Formula	Symmetry	Functional	RI at 589 nm
Rb2U2O7	C2/m	ML-r2SCAN shifted to the HSE06 gap + SOC	1.96